Estimates from a network trained on simulations for possibly hypothetical materials (not first-principles results).

Formula, Functional, Remark, W_sep [J/m2]
R-3m PtCoO2(01-12) on R-3c Al2O3(11-23), ML-r²SCAN+rVV10, this method failed a lab check, 1.45
MgTe2O5(110) with a Ta(110) overlayer, ML-r²SCAN+rVV10, this method failed a lab check, 4.29
Im-3m Ta(110) on I4/mmm Sr4As2O(001), ML-r²SCAN+rVV10, this method failed a lab check, 1.36
BeO(10-10) with a Co2FeAl(111) overlayer, ML-r²SCAN+rVV10, this method failed a lab check, 1.27
Fd-3m Pd13Te3(100) on P-3m1 CaMg2Bi2(0001), ML-r²SCAN+rVV10, this method failed a lab check, 2.17
cubic ZnS(110) with a HfS3(001) overlayer, ML-r²SCAN+rVV10, this method failed a lab check, 0.27
"B(10-11) with a LaZn(110) overlayer, fit 3", ML-r²SCAN+rVV10, this method failed a lab check, 3.27
"PtAl(110) with a Cd(0001) overlayer, fit 2", ML-r²SCAN+rVV10, this method failed a lab check, 2.01